C10H16P2O8 [P-1] by ML-r2SCAN+rVV10 → hydrostatic bulk modulus 13 GPa
Ga1 Pd9 Zr2 [P4/mmm] by ML-DFT-r2SCAN → hydrostatic bulk modulus 182 GPa
Ni1 Ru1 Se6 Te1 [P42nm] by ML-DFT-r2SCAN → hydrostatic bulk modulus 67 GPa
N2 Ti1 W1 [P4/mmm] by ML-DFT-r2SCAN → hydrostatic bulk modulus 304 GPa
Au1 Ca1 Te1 [P63mc] by ML-DFT-r2SCAN → hydrostatic bulk modulus 45 GPa
B1 Ca1 Ni2 [P6222] by ML-DFT-r2SCAN → hydrostatic bulk modulus 120 GPa
Bi1 Ga4 Se1 Te2 [P2/m] by ML-r2SCAN+rVV10 → hydrostatic bulk modulus 49 GPa
strontium gallate [C2] by ML-DFT-r2SCAN → hydrostatic bulk modulus 75 GPa